At the ML-HSE06+SOC level, the SiGe (Ge fraction 0.09375)–Si heterointerface, coherently strained to (001)-oriented Si (remark: this method failed a lab check) shows a valence band offset ΔEv (positive if lower in Si) of 0.10 eV.

According to ML-HSE06+SOC, the In₀.₆₈₇₅Ga₀.₃₁₂₅As₀.₈₁₂₅Sb₀.₁₈₇₅–Al₀.₆₈₇₅Ga₀.₃₁₂₅As₀.₄₃₇₅Sb₀.₅₆₂₅ heterointerface, coherently strained to (001)-oriented GaAs₀.₃₇₅Sb₀.₆₂₅ (remark: this method failed a lab check) has a valence band offset ΔEv (positive if lower in Al₀.₆₈₇₅Ga₀.₃₁₂₅As₀.₄₃₇₅Sb₀.₅₆₂₅) of 0.14 eV.

According to ML-HSE06+SOC, ZnS0.4375Te0.5625/In0.5Al0.5As0.8125P0.0625Sb0.125 on Al0.9375Ga0.0625Sb(110) (remark: this method failed a lab check) has a valence band offset ΔEv (positive if lower in In₀.₅Al₀.₅As₀.₈₁₂₅P₀.₀₆₂₅Sb₀.₁₂₅) of -0.26 eV.

At the ML-HSE06+SOC level, Al0.3125Ga0.6875P/GaAs0.6875P0.3125 on GaAs(110) (remark: this method failed a lab check) shows a valence band offset ΔEv (positive if lower in GaAs₀.₆₈₇₅P₀.₃₁₂₅) of -0.42 eV.

At the ML-HSE06+SOC level, the CdSTe (Te fraction 0.3125)–ZnCdTe (Zn fraction 0.9375) heterointerface, coherently strained to (001)-oriented AlSb (remark: this method failed a lab check) shows a valence band offset ΔEv (positive if lower in Zn₀.₉₃₇₅Cd₀.₀₆₂₅Te) of -0.53 eV.

At the ML-HSE06+SOC level, the InGaSb (In fraction 0.0625)–InAsP (P fraction 0.25) heterointerface, coherently strained to (001)-oriented InAs (remark: this method failed a lab check) shows a valence band offset ΔEv (positive if lower in InAs₀.₇₅P₀.₂₅) of 0.69 eV.

At the ML-HSE06+SOC level, In0.1875Ga0.8125As/Hg0.4375Zn0.25Mg0.3125S0.5Se0.5 on GaSb(110) (remark: this method failed a lab check) shows a valence band offset ΔEv (positive if lower in Hg₀.₄₃₇₅Zn₀.₂₅Mg₀.₃₁₂₅S₀.₅Se₀.₅) of 0.99 eV.

According to ML-HSE06+SOC, Al0.9375Ga0.0625As0.375P0.625/In0.125Ga0.875As0.25P0.75 on GaAs(001) (remark: this method failed a lab check) has a valence band offset ΔEv (positive if lower in In₀.₁₂₅Ga₀.₈₇₅As₀.₂₅P₀.₇₅) of -0.48 eV.

According to ML-HSE06+SOC, the InAlAs (In fraction 0.125)–Al₀.₄₃₇₅Ga₀.₅₆₂₅As₀.₅Sb₀.₅ heterointerface, coherently strained to (110)-oriented GaSb (remark: this method failed a lab check) has a valence band offset ΔEv (positive if lower in Al₀.₄₃₇₅Ga₀.₅₆₂₅As₀.₅Sb₀.₅) of -0.46 eV.

According to ML-HSE06+SOC, the AlGaN (Al fraction 0.9375)–In₀.₀₆₂₅Al₀.₀₆₂₅Ga₀.₈₇₅N heterointerface, coherently strained to (0001)-oriented GaN (remark: this method failed a lab check) has a valence band offset ΔEv (positive if lower in In₀.₀₆₂₅Al₀.₀₆₂₅Ga₀.₈₇₅N) of -0.54 eV.

According to ML-HSE06+SOC, AlAs0.5625P0.4375/Hg0.3125Zn0.6875S0.75Te0.25 on Ge(001) (remark: this method failed a lab check) has a valence band offset ΔEv (positive if lower in Hg₀.₃₁₂₅Zn₀.₆₈₇₅S₀.₇₅Te₀.₂₅) of -0.05 eV.

According to ML-HSE06+SOC, the ZnCdSe (Zn fraction 0.1875)–In₀.₀₆₂₅Ga₀.₉₃₇₅As₀.₃₁₂₅Sb₀.₆₈₇₅ heterointerface, coherently strained to (001)-oriented In₀.₈₁Al₀.₁₉As (remark: this method failed a lab check) has a valence band offset ΔEv (positive if lower in In₀.₀₆₂₅Ga₀.₉₃₇₅As₀.₃₁₂₅Sb₀.₆₈₇₅) of -1.33 eV.

According to ML-HSE06+SOC, the In₀.₆₈₇₅Al₀.₃₁₂₅As₀.₅₆₂₅P₀.₄₃₇₅–InAs heterointerface, coherently strained to (001)-oriented In₀.₀₆₂₅Ga₀.₉₃₇₅As (remark: this method failed a lab check) has a valence band offset ΔEv (positive if lower in InAs) of -0.50 eV.

At the ML-HSE06+SOC level, the InGaP (In fraction 0.5)–InAlAs (In fraction 0.25) heterointerface, coherently strained to (001)-oriented AlAs (remark: this method failed a lab check) shows a valence band offset ΔEv (positive if lower in In₀.₂₅Al₀.₇₅As) of -0.15 eV.

At the ML-HSE06+SOC level, In0.5Ga0.5P0.875Sb0.125/Zn0.125Cd0.875S0.25Se0.75 on Zn0.25Mg0.75Se(110) (remark: this method failed a lab check) shows a valence band offset ΔEv (positive if lower in Zn₀.₁₂₅Cd₀.₈₇₅S₀.₂₅Se₀.₇₅) of 0.77 eV.

According to ML-HSE06+SOC, the ZnSTe (Te fraction 0.5625)–Al₀.₈₇₅Ga₀.₁₂₅As₀.₉₃₇₅Sb₀.₀₆₂₅ heterointerface, coherently strained to (001)-oriented InP (remark: this method failed a lab check) has a valence band offset ΔEv (positive if lower in Al₀.₈₇₅Ga₀.₁₂₅As₀.₉₃₇₅Sb₀.₀₆₂₅) of -0.18 eV.

At the ML-HSE06+SOC level, the AlAsSb (Sb fraction 0.9375)–InGaAs (In fraction 0.1875) heterointerface, coherently strained to (001)-oriented GaSb (remark: this method failed a lab check) shows a valence band offset ΔEv (positive if lower in In₀.₁₈₇₅Ga₀.₈₁₂₅As) of -0.14 eV.

At the ML-HSE06+SOC level, the Cd₀.₄₃₇₅Mg₀.₅₆₂₅S₀.₄₃₇₅Te₀.₅₆₂₅–GaSb heterointerface, coherently strained to (001)-oriented GaSb (remark: this method failed a lab check) shows a valence band offset ΔEv (positive if lower in GaSb) of -1.36 eV.

At the ML-HSE06+SOC level, the InAlP (In fraction 0.5625)–Zn₀.₈₁₂₅Mg₀.₁₈₇₅S₀.₄₃₇₅Se₀.₅₆₂₅ heterointerface, coherently strained to (001)-oriented GaAs (remark: this method failed a lab check) shows a valence band offset ΔEv (positive if lower in Zn₀.₈₁₂₅Mg₀.₁₈₇₅S₀.₄₃₇₅Se₀.₅₆₂₅) of 0.60 eV.

At the ML-HSE06+SOC level, the InAlN (In fraction 0.25)–InAlN (In fraction 0.1875) heterointerface, coherently strained to (0001)-oriented ZnO (remark: this method failed a lab check) shows a valence band offset ΔEv (positive if lower in In₀.₁₈₇₅Al₀.₈₁₂₅N) of 0.06 eV.

At the ML-HSE06+SOC level, the InGaAs (In fraction 0.25)–In₀.₁₈₇₅Al₀.₈₁₂₅As₀.₈₁₂₅Sb₀.₁₈₇₅ heterointerface, coherently strained to (001)-oriented InP (remark: this method failed a lab check) shows a valence band offset ΔEv (positive if lower in In₀.₁₈₇₅Al₀.₈₁₂₅As₀.₈₁₂₅Sb₀.₁₈₇₅) of 0.28 eV.

At the ML-HSE06+SOC level, In0.5625Ga0.4375As0.8125P0.1875/In0.75Al0.25As on Al0.0625Ga0.9375Sb(001) (remark: this method failed a lab check) shows a valence band offset ΔEv (positive if lower in In₀.₇₅Al₀.₂₅As) of 0.17 eV.

According to ML-HSE06+SOC, the InAlAs (In fraction 0.375)–In₀.₅Ga₀.₅As₀.₃₁₂₅P₀.₆₈₇₅ heterointerface, coherently strained to (001)-oriented GaSb (remark: this method failed a lab check) has a valence band offset ΔEv (positive if lower in In₀.₅Ga₀.₅As₀.₃₁₂₅P₀.₆₈₇₅) of -0.15 eV.

According to ML-HSE06+SOC, the Sn–InP heterointerface, coherently strained to (110)-oriented InP (remark: this method failed a lab check) has a valence band offset ΔEv (positive if lower in InP) of 1.00 eV.